Machine-learning estimates for known or invented materials.

Calculations on the (11-20) surface of Na9Cu3BiMg3O16 [No. 160] with ML-r2SCAN yield a valence band maximum below the vacuum level of 3.97 eV. Calculations on the (102) surface of CaZrNiOs [P4/mmm] with ML-r2SCAN yield a surface energy γ of 1.43 J m⁻². Calculations on Fe_Al in NaAl3PbO6 [No. 8] with ML-HSE06 (remark: further charges may be stable) yield an ε(0/+1) − Ev of 0.54 eV. Calculations on the (321) surface of Zr [No. 229] with ML-r2SCAN yield a surface energy γ of 1.64 J m⁻². With ML-r2SCAN, we obtain for CuIn3P2Te2 [No. 115] a me* of 0.068 m_0. Calculations on BaFeCoO3 [No. 43] with ML-HSE06 yield a predicted Eg of 2.57 eV. Calculations on Bi(0001) on a β-NaFeO2-type LiGaO2(010) substrate with ML-r2SCAN+rVV10 (remark: this method failed a lab check) yield a reversible work per unit area to separate the interface into two free surfaces of 0.40 J m⁻². With ML-RPBE, we obtain for the (20-21) surface of Ti2Ta3W2N8 [P63/mmc] a RPBE adsorption energy of H of -0.90 eV. Calculations on non-crystalline S0.67Te0.21Se0.07Si0.05 with ML-r2SCAN+D3 (remark: a learned potential made the glass) yield a formation energy of -0.01 eV per atom. Calculations on CrGa2FeO6 [No. 164] with ML-r2SCANh (remark: without LO-TO splitting) yield an ω_max(Γ) of 740 1/cm. With ML-r2SCAN+rVV10 with HSE06 band edges, we obtain for R-3m RbLuO2(10-14) on C2/c BiVO4(010) a valence band discontinuity ΔEv (positive if higher in RbLuO2) of 0.70 eV. With ML-r2SCAN+rVV10, we obtain for LiH2I [No. 63] a me* of 0.60 m_0. Calculations on Bi in Co at 550 K with ML-r2SCAN yield a Gibbs free energy of grain boundary segregation of -1.07 eV. Calculations on PdTiO2 [No. 164] with ML-r2SCAN+U yield a bulk modulus K of 183 GPa. With ML-r2SCAN, we obtain for the (11-20) surface of MgTiO3 [No. 161] a valence band maximum below the vacuum level of 7.15 eV. With ML-r2SCAN+rVV10, we obtain for non-crystalline Y0.46Ti0.3Si0.24Ox (remark: a learned potential made the glass) a Young's modulus E of 106 GPa. With ML-r2SCAN, we obtain for the (110) surface of Nb3Ge [No. 82] a vacuum work function of 3.72 eV. With ML-r2SCAN+U, we obtain for Hf6TiSn2O18 [No. 14] (remark: without LO-TO splitting) an ω_max(Γ) of 791 1/cm. With ML-r2SCAN, we obtain for V6GeRu2 [No. 189] a plasma frequency ωp of 2.75 eV. Calculations on non-crystalline Si0.5Na0.34P0.1La0.06Ox with ML-r2SCAN+rVV10 (remark: a learned potential made the glass) yield a Young's modulus E of 51.3 GPa. Calculations on Ra3BiPbO4 [No. 63] with ML-r2SCAN yield a formation energy from the elements of -2.06 eV per atom. With ML-r2SCAN+U, we obtain for CuCoF5 [No. 71] a formation energy from the elements of -1.95 eV per atom. With ML-r2SCAN+rVV10, we obtain for Os(0001) on an anti-rutile-type Ti2N(110) substrate (remark: this method failed a lab check) a reversible work per unit area to separate the interface into two free surfaces of 4.22 J m⁻². With ML-r2SCANh, we obtain for LiPbP3O9 [No. 2] an ε∞ of 2.82. With ML-r2SCAN+rVV10, we obtain for Mg(0001) on an orthorhombic perovskite-type CaTiO3(001) substrate (remark: this method failed a lab check) a reversible work per unit area to separate the interface into two free surfaces of 1.11 J m⁻². Calculations on the Zn0.75Cd0.25S0.0625Te0.9375/AlxGa1−xSb (x = 0.4375) heterojunction, (110) orientation, at the in-plane lattice constant of ZnTe with ML-HSE06+SOC (remark: this method failed a lab check) yield a conduction band discontinuity ΔEc (positive if higher in Al0.4375Ga0.5625Sb) of 0.01 eV. With ML-RPBE, we obtain for the (001) surface of Sc2RhGe [No. 38] a RPBE adsorption energy of O of -1.59 eV. With ML-r2SCAN+rVV10, we obtain for the (10-1) surface of Rb2GeTe4 [P21/m] a valence band maximum below the vacuum level of 4.07 eV. Calculations on non-crystalline S0.54As0.28Se0.1Sb0.08 with ML-r2SCAN+D3 (remark: a learned potential made the glass) yield a formation energy of -0.06 eV per atom. With ML-r2SCAN, we obtain for a Ni2In/InAs(001) Schottky junction a γ_int of 0.40 J m⁻². With ML-r2SCAN, we obtain for Zr2BeFe2Ni12W2 [No. 187] a bulk resistivity at room temperature of 54 micro-ohm cm. Calculations on the β-AlInxGa1−xO3 (x = 0.5)/β-(AlxIn1−x)2O3 (x = 0.75) heterojunction, (−201) orientation, at the in-plane lattice constant of β-AlGaO3 with an ML model of a dielectric-dependent hybrid+SOC (remark: this method failed a lab check) yield a valence band discontinuity ΔEv (positive if higher in β-AlIn0.5Ga0.5O3) of 0.29 eV.